- CuAu₄ [R3̄m, #166]: ML-r²SCAN hydrostatic bulk modulus 156 GPa
- Ti4Cu7Ge6 [Im-3m]: ML-r²SCAN hydrostatic bulk modulus 139 GPa
- AlZrSbO₆ [P4₂nm, #102]: ML-r²SCAN hydrostatic bulk modulus 212 GPa
- Ca₃CoIn₃Ga₂ [P6̄2m, #189]: ML-r²SCAN hydrostatic bulk modulus 53 GPa
- TiNb₅Sb₂ [P4̄m2, #115]: ML-r²SCAN hydrostatic bulk modulus 171 GPa
- Co9H7 [P-31m]: ML-r²SCAN hydrostatic bulk modulus 199 GPa
- In3Ge2 [P2/m]: ML-r²SCAN hydrostatic bulk modulus 45 GPa
- ordered Ba₀.₅Ca₀.₅Hf₀.₅Zr₀.₅O₃ [F4̄3m, #216]: ML-r²SCAN hydrostatic bulk modulus 168 GPa
- TiHg₂Cd [P4/mmm, #123]: ML-r²SCAN hydrostatic bulk modulus 83 GPa
- Ti₂Ta₄V [P1̄, #2]: ML-r²SCAN hydrostatic bulk modulus 159 GPa
- Sr₂YInTe₅ [Fddd, #70]: ML-r²SCAN+rVV10 hydrostatic bulk modulus 33 GPa
- TaCo₄Rh [F4̄3m, #216]: ML-r²SCAN hydrostatic bulk modulus 232 GPa
- Ba3Au4P2 [C2/m]: ML-r²SCAN hydrostatic bulk modulus 61 GPa
- CaHfGa₂ [P4/mmm, #123]: ML-r²SCAN hydrostatic bulk modulus 69 GPa
- MgNbRu₂ [P4/mmm, #123]: ML-r²SCAN hydrostatic bulk modulus 175 GPa
- MgFe₃Zn₉ [C2/m, #12]: ML-r²SCAN hydrostatic bulk modulus 98 GPa